Estimates, from a fitted model

Columns: ML-estimated out-of-plane lattice constant [ångströms]; ML-estimated Debye temperature [K]; ML-estimated volume per atom [Å³]; ML-estimated bulk modulus B [GPa]
Sr8Bi4H2O [I4/mmm]: 18.00 198 30 37.2
NdGa4 [P4/mbm]: 7.41 296 19.7 76
SrB2H8 [P42nm]: 6.64 376 10.1 25.6
Al0.16Ga0.84N [P63mc]: 7.66 648 11.3 201
Cs2RhF6 [P-3m1]: 5.71 165 19.1 17.9
Cu4SiP10 [R3m]: 11.69 456 17.1 91
Ba2Ir3In [R-3m]: 13.58 165 23 92
TiCoAs [P-62m]: 3.768 464 13.6 170